Estimated by a model fitted to DFT

{"formula": "body-centered cubic Ta(110)/orthorhombic Ag3PS4(100) junction", "xc": "estimated r2SCAN+rVV10", "remark": "this method failed a lab check: work of separation", "work of separation [J/m^2]": 2.94}
{"formula": "tetragonal AgAuF4(100)/cubic TlBr(100) junction", "xc": "estimated r2SCAN+rVV10", "work of separation [J/m^2]": 0.31}
{"formula": "FeSi-type PdGa(100)/cubic LuMg(100) junction", "xc": "estimated r2SCAN+rVV10", "work of separation [J/m^2]": 3.02}
{"formula": "P63/mmc TiSe(10-10) on P63/mmc Ti(0001)", "xc": "estimated r2SCAN+rVV10", "work of separation [J/m^2]": 2.71}
{"formula": "orthorhombic Ta5B6(010)/orthorhombic BaZnOS(110) junction", "xc": "estimated r2SCAN+rVV10", "remark": "this method failed a lab check: work of separation", "work of separation [J/m^2]": 2.27}
{"formula": "Fd-3m MgSc2S4(110) on F-43m NbRuSb(110)", "xc": "estimated r2SCAN+rVV10", "work of separation [J/m^2]": 1.53}
{"formula": "bct In(101)/cubic Mg2Ge(111) junction", "xc": "estimated r2SCAN+rVV10", "remark": "this method failed a lab check: work of separation", "work of separation [J/m^2]": 0.89}
{"formula": "C2/m Ni3Sn4(001) on I4/mmm Ba2ZnN2(001)", "xc": "estimated r2SCAN+rVV10", "remark": "this method failed a lab check: work of separation", "work of separation [J/m^2]": 1}